Surrogate-model predictions

crystal; theory; remark; work of separation (WoS) [J m-2]
I41md TaAs(103) on Pm-3m TmIn3(100); ML-predicted r2SCAN+rVV10; -; 1.8
LiCl(100)/Ba2OTe(001) stack; ML-predicted r2SCAN+rVV10; -; 0.34
Ga2Se3(010)/La3TaO7(001) stack; ML-predicted r2SCAN+rVV10; -; 1.21
Pm-3m ScF3(110) on C2 BaTi2O5(10-1); ML-predicted r2SCAN+rVV10; -; 1.34
Rb2PtC2(10-10)/AlN(11-20) stack; ML-predicted r2SCAN+rVV10; -; 0.43
SrPd5(0001)/cubic La(111) stack; ML-predicted r2SCAN+rVV10; -; 3.93
HfIr3(111)/Ti(10-11) stack; ML-predicted r2SCAN+rVV10; -; 5.51
P42/mnm IrO2(110) on Fm-3m AgCl(100); ML-predicted r2SCAN+rVV10; this method failed a lab check: work of separation; 1.2
MnAs(10-10)/ScGe2(001) stack; ML-predicted r2SCAN+rVV10; -; 1.53
P6/mmm TaB2(10-11) on Pm-3m YPt3(100); ML-predicted r2SCAN+rVV10; -; 3.78
NbAs(001)/WC(11-20) stack; ML-predicted r2SCAN+rVV10; -; 4.85
CuGaS2(101)/CdP2(110) stack; ML-predicted r2SCAN+rVV10; -; 1.12
Co2AlSi2(0001)/Er(10-10) stack; ML-predicted r2SCAN+rVV10; -; 3.61
Zr(0001)/tetragonal BaTiO3(110) stack; ML-predicted r2SCAN+rVV10; this method failed a lab check: work of separation; 2.63
cubic La(110)/TiSi2(010) (Fddd) stack; ML-predicted r2SCAN+rVV10; -; 2.8
Ti5Si3(10-10)/Xe(110) stack; ML-predicted r2SCAN+rVV10; this method failed a lab check: work of separation; 0.32